Estimates, from a fitted model

compound | ML-estimated formation enthalpy [eV/atom]
B2AlFeO6 (space group #62) = -2.63
NaICl2 = -1.13
RbSe (space group #194) = -1.10
SrIr (space group #221) = -0.14
Pt2RhGe = -0.39
GdZn3 = -0.37
NiBrF = -1.42
Ge3Os = -0.10